Estimated by a model fitted to DFT

We ran ML-estimated r2SCAN+rVV10 on P4/mmm PdHg(101) on I4/mcm Fe2B(001) and found that its ideal work of separation is 2.89 J/m2. When an Ir(111) coating on TiSi-terminated Ti5Si3(0001) is calculated with ML-estimated r2SCAN+rVV10 (remark: this method has passed no lab check, and failed one on pairs that react), the ideal work of separation is 5.19 J/m2. We ran ML-estimated r2SCAN+rVV10 on a MoSi2(001)/SnSe2(0001) junction (remark: this method failed a lab check: work of separation) and found that its ideal work of separation is 1.28 J/m2. When a NiSi(001)/RbBr(100) junction is calculated with ML-estimated r2SCAN+rVV10 (remark: this method failed a lab check: work of separation), the ideal work of separation is 0.4 J/m2.